* Fe3NiSb4 [Cm]: ML-r²SCAN plasma frequency 2.8 eV
* ML ZrNCl/Tl(10-10) interface: ML-r²SCAN+rVV10 with HSE06 band edges (remark: this method failed a lab check) n-type barrier height 0.1 eV
* ZnCdSe (Zn content 56.25%)/In0.1875Al0.8125As0.875Sb0.125 heterojunction, strained to InP (001): ML-HSE06+SOC (remark: this method failed a lab check) conduction band offset (In0.1875Al0.8125As0.875Sb0.125 relative to Zn0.5625Cd0.4375Se) 0.7 eV
* Co2NiCu8 [Immm]: ML-r²SCAN G-modulus 63 GPa